formula; space group; case; theory; remark; result
Sr2PdIrO6; C2/m; -; ML-r²SCAN; -; effective mass of electrons 5.2 mₑ
CdSnSbAs; Pnma; 300 K; ML-r2SCAN+rVV10; -; isotopically pure κ_ph 4.0 W m⁻¹ K⁻¹
non-crystalline zinc germanium tungsten tin oxide (Zn0.68Ge0.14W0.09Sn0.09O1.41); -; -; ML-r2SCAN+rVV10; a learned potential made the glass; volumetric mass density 5.79 g/cm³
β-In0.5Al0.5GaO3/β-AlGa0.5In0.5O3 interface on a (010) β-In0.5Ga1.5O3 substrate; -; -; an ML model of a dielectric-dependent hybrid + SOC; this method failed a lab check; conduction band lineup (β-AlIn0.5Ga0.5O3 measured from β-Al0.5In0.5GaO3) 0.15 eV